Neural-network predictions for real and hypothetical materials (not calculations):

Calculations on Rb2K2IrO4 (C2/m, monoclinic) with ML-r²SCAN yield a shear modulus of 15 GPa.

Calculations on LaYCuTiO6 (P-1, triclinic) with ML-r2SCAN+U yield a shear modulus of 71 GPa.

Calculations on KAgMgSiS4 (Pc, monoclinic) with ML-r2SCAN+rVV10 yield a shear modulus of 14 GPa.

With ML-r²SCAN, we obtain for Gd2ZrO5 (P21/c, monoclinic) a shear modulus of 63 GPa.

Calculations on SrGa2As2 (P21/c, monoclinic) with ML-r²SCAN yield a shear modulus of 31 GPa.

With ML-r²SCAN, we obtain for RaSr2Sc6Zr6Sb6S3 (Pmmn) a shear modulus of 41 GPa.

Calculations on WMo2O6 (C2/c, monoclinic) with ML-r2SCAN+U yield a shear modulus of 74 GPa.

Calculations on LuCuAl4 (I4/mmm, tetragonal) with ML-r²SCAN yield a shear modulus of 66 GPa.

With ML-r²SCAN, we obtain for SiGeTe5As4 (P63/m) a shear modulus of 8 GPa.

Calculations on HfMnPt6 (Fm-3m) with ML-r2SCAN+rVV10 yield a shear modulus of 104 GPa.

With ML-r2SCAN+U, we obtain for SrCoO2 (Fd-3, cubic) a shear modulus of 38 GPa.

With ML-r²SCAN, we obtain for Rb2CrO4 (P21/c, monoclinic) a shear modulus of 13 GPa.

Calculations on Pd6Au3Ga (Ia-3, cubic) with ML-r²SCAN yield a shear modulus of 37 GPa.

Calculations on Ni5As (P4/mmm, tetragonal) with ML-r²SCAN yield a shear modulus of 73 GPa.

With ML-r²SCAN, we obtain for CoSiN2 (I-42d) a shear modulus of 107 GPa.

With ML-r²SCAN, we obtain for LaYAuZn (P4mm, tetragonal) a shear modulus of 27 GPa.

With ML-r²SCAN, we obtain for Nb12MoO33 (P1, triclinic) a shear modulus of 68 GPa.

Calculations on TbOBr (R-3m, rhombohedral) with ML-r²SCAN yield a shear modulus of 17 GPa.

With ML-r²SCAN, we obtain for Ca3SnO3 (P-3m1) a shear modulus of 46 GPa.

With ML-GGA-PBEsol, we obtain for Zr2Zn5Si (Cmmm, orthorhombic) a shear modulus of 70 GPa.

Calculations on ordered Ti0.4Zr0.6Ge (Pnma, orthorhombic) with ML-r²SCAN yield a shear modulus of 74 GPa.

With ML-r2SCAN+rVV10, we obtain for C7H8O (P212121, orthorhombic) a shear modulus of 6 GPa.

With ML-r²SCAN, we obtain for Rh6In2Si (Fm-3m, cubic) a shear modulus of 70 GPa.

With ML-r2SCAN+rVV10, we obtain for La6P2NS3 (C2221, orthorhombic) a shear modulus of 46 GPa.